Properties predicted by machine learning:

| formula | symmetry | system | theory | remark | result |
|---|---|---|---|---|---|
| Si(001)–Ti3Rh5 interface | - | - | ML-r2SCAN with HSE06 band edges | this method failed a lab check | Schottky barrier height for electrons 0.57 eV |
| Ge/ZnSe0.375Te0.625 heterojunction (substrate: GaAs(001)) | - | - | ML-HSE06 + spin-orbit coupling | this method failed a lab check | conduction-band offset (ZnSe0.375Te0.625 minus Ge) 0.42 eV |
| C6H14N4O4S | C2/c, monoclinic | - | ML-r2SCAN | - | static εr 4.19 |
| Ba2HfTiO6 | Fm-3m | (110) surface, from the bulk band edges | ML-r2SCAN | - | ionization energy 6.36 eV |
| a-Al0.6Hf0.35Ta0.05O1.72 | - | - | ML-r2SCAN+rVV10 | a learned potential made the glass | Young's modulus 153 GPa |
| Ti5VCr2Si2C3 | P4mm, tetragonal | - | ML-r2SCAN | - | ρ(300 K) 41.8 μΩ cm |
| MgTiZn2 | Fm-3m | - | ML-r2SCAN | - | plasma energy ħω_p 3.93 eV |
| MgInUCl6 | P-31c, trigonal | - | ML-HSE06 | - | estimated VBM–CBM gap 3.19 eV |
| RuO2(110)/GaTe monolayer junction | - | - | ML-r2SCAN+rVV10 with HSE06 band edges | this method failed a lab check | Schottky barrier height for electrons 1.40 eV |
| TiVRu2 (221) surface | Fm-3m, cubic | - | ML-r2SCAN | - | E_vac − EF 4.02 eV |
| Sb2Te5As2Se5 | C2/c | - | ML-HSE06 | - | optical dielectric constant 15.7 |
| interface between Fe(110) and rock salt-structured MgO(110) | - | - | ML-r2SCAN+rVV10 | this method failed a lab check | work of separation 2.28 J/m² |
| Zr4MoC4 (121) surface | I4/m, tetragonal | - | ML-r2SCAN | - | γ_surf 1.86 J/m² |
| β-AlGaO3/β-Al0.75In0.5Ga0.75O3 heterojunction (substrate: β-Al0.75In0.25GaO3(010)) | - | - | an ML model of a dielectric-dependent hybrid + spin-orbit coupling | this method failed a lab check | valence-band offset (β-AlGaO3 minus β-Al0.75In0.5Ga0.75O3) -0.06 eV |
| Zr2Mn3In6Co3NiO23 | I-4m2, tetragonal | - | ML-r2SCAN+U+rVV10 | - | hole effective mass mp* 3.6 m_e |
| a-In0.48Ge0.26Te0.26 | - | - | ML-r2SCAN | a learned potential made the glass | εs 29.5 |
| strontium selenide | Fm-3m, cubic | selenium interstitial (Se_i) | ML-HSE06 | further charges may be stable | transition level ε(+/0) measured from the VBM 0.28 eV |
| Mg2O2Al3 | Cmmm, orthorhombic | - | ML-r2SCAN | - | estimated VBM–CBM gap 0.00 eV |
| InAs0.125P0.75Sb0.125/InP heterojunction (substrate: InP(110)) | - | - | ML-HSE06 + spin-orbit coupling | this method failed a lab check | conduction-band offset (InP minus InAs0.125P0.75Sb0.125) 0.09 eV |
| β-Al1.5In0.25Ga0.25O3/β-AlIn0.25Ga0.75O3 heterojunction (substrate: β-Al0.75In0.5Ga0.75O3(001)) | - | - | an ML model of a dielectric-dependent hybrid + spin-orbit coupling | this method failed a lab check | valence-band offset (β-Al1.5In0.25Ga0.25O3 minus β-AlIn0.25Ga0.75O3) -0.15 eV |
| K2CeSi3O9 | P63/m, hexagonal | silicon–potassium anti-site defect pair, charge: 0 | ML-r2SCAN | - | swap energy ΔE_swap for two nearby atoms 6.17 eV |
| Cr4CoSb3As4 | C2/c | - | ML-r2SCAN | - | plasma energy ħω_p 2.08 eV |
| Cd16Te14SeS | Cmm2, orthorhombic | - | ML-r2SCAN | - | static εr 10.6 |
| Ir3PdGa4 (103) surface | P4/mmm, tetragonal | - | ML-r2SCAN | - | E_vac − EF 4.85 eV |
| a-Ge0.36S0.32Si0.2Se0.12 | - | - | ML-r2SCAN+rVV10 | a learned potential made the glass | ΔEf -0.22 eV/atom |
| AuSiTe2 | P2 | - | ML-r2SCAN+rVV10 | - | hole effective mass mp* 0.62 m_e |
| TiVMn2As4 (001) surface | P2/m, monoclinic | - | ML-r2SCAN | - | γ_surf 1.01 J/m² |
| Na2CaF4 | Ama2 | - | ML-r2SCAN | - | static εr 7.4 |
| C12H12BN8O4PbPu | P-1, triclinic | - | ML-r2SCAN+rVV10 | - | hole effective mass mp* 33 m_e |
| a-Bi0.75W0.25O1.88 | - | - | ML-r2SCAN | a learned potential made the glass | εs 24.0 |
| amorphous Si25Sb7Te68 | - | - | an ML model of a learned potential | - | mass density ρm 4.62 g/cc |
| rubidium hexabromoplatinate | Fm-3m, cubic | - | ML-r2SCAN+rVV10 | - | hole effective mass mp* 1.90 m_e |